Formula  Space group  Theory  550 nm reflectance [%]
Ba2Pd3MnSn4  P-4m2  ML-DFT-r2SCAN  53
triclinic Mg<sub>5</sub>Ag<sub>4</sub>Ni<sub>2</sub>  P-1  ML-DFT-r2SCAN  64
tetragonal SiRh<sub>4</sub>Pd  P4/mmm  ML-DFT-r2SCAN  68
SnCuAs2  Ima2  ML-DFT-r2SCAN  36
Co2CuGe3  Pmc21  ML-DFT-r2SCAN  49
Ba2Ca4Ti3Zn5Cu3Ru3  Amm2  ML-DFT-r2SCAN  55
orthorhombic La<sub>3</sub>Al<sub>3</sub>Ga<sub>2</sub>  Cmcm  ML-DFT-r2SCAN  51
CaIrAs  I41md  ML-DFT-r2SCAN  49
Pd2PtBa  I4/mmm  ML-DFT-r2SCAN  49
orthorhombic SrCuGeZn  Cmce  ML-DFT-r2SCAN  48
cubic BaIrAs  P2<sub>1</sub>3  ML-DFT-r2SCAN  47
tetragonal Ti<sub>5</sub>IrZn<sub>4</sub>  P4/mmm  ML-DFT-r2SCAN  54
rhombohedral LaY<sub>2</sub>Cu<sub>2</sub>Al<sub>7</sub>  R-3m  ML-DFT-r2SCAN  60
rhombohedral MnAu<sub>2</sub>Ga  R-3m  ML-DFT-r2SCAN  60
cubic ErTc<sub>4</sub>Au  F-43m  ML-DFT-r2SCAN  67
Sc2Pd3Ga4  C2/m  ML-DFT-r2SCAN  54
trigonal Sc<sub>3</sub>Zn<sub>8</sub>Ir<sub>7</sub>Ru<sub>7</sub>Au<sub>7</sub>  P3m1  ML-DFT-r2SCAN  60
YRh2Ga  P4/mmm  ML-DFT-r2SCAN  53
monoclinic La<sub>3</sub>Ir<sub>4</sub>As<sub>2</sub>  C2/m  ML-DFT-r2SCAN  50
monoclinic CaY<sub>5</sub>Te<sub>6</sub>  C2/m  ML-r²SCAN+rVV10  12
orthorhombic Ni<sub>2</sub>InN  Pbcm  ML-DFT-r2SCAN  43
cubic Co<sub>9</sub>Se<sub>6</sub>S<sub>2</sub>  Fm-3m  ML-DFT-r2SCAN  59
Ir₄TbP₁₂  Im3̄  ML-DFT-r2SCAN  41
monoclinic Zr<sub>8</sub>IrPd<sub>2</sub>  C2/m  ML-DFT-r2SCAN  58
trigonal Sr<sub>2</sub>NiGe<sub>3</sub>  P-31m  ML-DFT-r2SCAN  40
tetragonal YMnAg<sub>6</sub>  P4/mmm  ML-DFT-r2SCAN  60
hexagonal HfRuSn  P-62m  ML-DFT-r2SCAN  51
cubic NdGa<sub>2</sub>Ag  Fm-3m  ML-DFT-r2SCAN  61
tetragonal ordered In<sub>0.5</sub>Ga<sub>4.5</sub>Sn  P4/mmm  ML-DFT-r2SCAN  90
Cu3Pt7  C2/m  ML-DFT-r2SCAN  71
cubic ZrScZn<sub>4</sub>  F-43m  ML-DFT-r2SCAN  55
Sc3RuIr2Ge3  Amm2  ML-DFT-r2SCAN  43